Output of a DFT surrogate for known or invented materials:

crystal	symmetry	theory	K<sub>0</sub> [GPa]
monoclinic Cs<sub>2</sub>Y<sub>6</sub>Zr<sub>4</sub>Sc<sub>13</sub>In<sub>3</sub>N<sub>18</sub>	P2/m	ML-r2SCAN+rVV10	95